Estimates, from a fitted model

Columns: ML-estimated band-gap energy [eV]; ML-estimated melting point [K]; ML-estimated H_V [gigapascals]; ML-estimated average atomic volume [Å^3]
BaCoSe0.7S0.3O: 1.1 1619 3.49 21
KDyO2: 5.7 2223 3.96 16.1
Cs2Y3B2H3O10: 5.6 1343 5.2 13.1
Cs2RbNdCl6: 6.4 1115 0.59 37
BaTi2(PO5)2: 3.3 1518 6.6 13.1
NiH24Os2S2N6O14: 2.7 564 1.46 8.8
Pd0.388Pt0.582S2: 0.76 1180 2.62 18.4
CdCu2Ag2GeS5: 1.8 1089 2.35 20